Estimates, from a fitted model

For each compound: ML-estimated band gap [electron volts]; ML-estimated linear thermal expansion coefficient [10⁻⁶ K⁻¹]; ML-estimated Debye temperature [K]; ML-estimated formation energy [eV per atom]; ML-estimated bulk modulus [GPa]
ErTlTe₂: 1.0 16.5 156 -1.12 33.3
TlCuBr3: 1.6 27.9 123 -0.69 15.4
SnS₀.₁Te₀.₉: 0.27 18.7 195 -0.32 37.6
Ba₃Dy₂P₄O₁₆: 6.9 12.5 384 -3.31 78
Rb₂Tb₄Cd₃Sn₂S₁₄: 2.4 12.4 224 -1.47 39.8
Mn2ZnGeSe2O2 (Pmn21): 2.2 9.6 262 -1.16 58
RbPCd₀.₀₈Pb₀.₉₂O₄: 4.2 20.7 248 -2.20 35.0
CsLuO₂: 4.6 12.6 290 -2.96 90
ZnSb₄Ga₄Se: 0.9 7.3 266 -0.32 58
Al2Zn0.97Cu0.03O4: 4.9 6.7 738 -3.05 206
CdH₃Pt₂SN₃Cl₂: 2.3 17.2 214 -0.23 36.2
Rb3Sm(PO4)2: 7.0 21.2 336 -2.91 51
Sc₀.₉₄Mg₀.₀₆N: 1.4 8.8 826 -2.10 214
Sn₀.₂₅Ge₀.₇₅S₂: 3.1 9.8 226 -0.46 19.7
Rb2PtBr6: 1.8 42.4 124 -1.19 13.9
H2TeCl2: 3.2 31.2 162 -0.41 12.5
hexagonal EuSnO₃ (P6₃cm, hexagonal): 2.2 8.6 426 -2.64 159
Rb₃Bi₂F₉: 4.8 26.0 219 -2.66 29.2
Hf2SeN2: 2.7 7.5 376 -1.89 168
Mg₄As₂O₇: 4.9 11.7 512 -2.46 89
RbGaSe₂: 2.7 23.5 174 -1.12 23.8
AgTa₃Mo₂O₁₂: 2.0 5.7 426 -2.51 205
Li2SrGeSe4: 2.5 18.2 237 -1.28 35.9
Mg₀.₉₉Zn₀.₀₁Sc₂S₄: 3.0 8.1 372 -2.03 80